Ni2Al2O5 (Pna21) / ML-r2SCAN+U / formation energy per atom -2.4 eV atom⁻¹
Cs3Ga7Ge6As4 (F-43m), (100) surface / ML-r2SCAN+rVV10 / specific surface energy 0.7 J m-2
Cd2Cl7Cs2K (I4/mmm), (110) surface / ML-r2SCAN+rVV10 / ionization energy 7.1 eV
P4/mmm CoPt(100) on Fddd In2Se3(001) / ML-r2SCAN+rVV10 with HSE06 band edges (remark: this method failed a lab check) / barrier height ΦBn -0.1 eV